Properties predicted by machine learning for materials that may not exist (not simulated directly)

ML-DFT (r2SCAN) run on Pb3Pt3Hg2 (space group R3m), (10-17)-oriented surface finished: surface formation energy = 0.57 J/m2
ML-DFT (r2SCAN) run on N3CAs (space group I4/mmm), (116)-oriented surface finished: surface formation energy = 0.10 J/m2
ML-DFT-PBEsol run on IrSr4Ca (space group Pmma), (111)-oriented surface finished: surface formation energy = 0.42 J/m2
ML-DFT (r2SCAN) run on CoPd2 (space group I41/amd), (118) surface finished: surface formation energy = 1.65 J/m2